Surrogate-model predictions

Task: estimate the ML-predicted HSE06 result for a single Se atom replacing O next to one Zr atom in place of a host Hf atom in polar orthorhombic HfO2 (remark: shallow levels aren't counted).
Answer: position of the +6/+4 level above the VBM 0.62 eV

Q: What does surrogate HSE06 give for the Ta_Ga substitutional defect as a nearest neighbour of S at a site normally held by N in wurtzite GaN (remark: shallow levels aren't counted)?
A: The transition level above valence band (+2/+1) is 2.12 eV.

Q: What does estimated HSE06 give for La substituting for Al as a nearest neighbour of Li at a site normally held by Al in α-Al2O3?
A: The fixed-charge binding energy (q = -1) is 0.94 eV.

Q: What does ML-estimated HSE06 give for substitutional B on the C sublattice paired with a N atom at an interstitial site in 4H-SiC?
A: The pair binding energy (B_C(+1) + N_i(+2) → B_C–N_i(+3)) is 3.52 eV.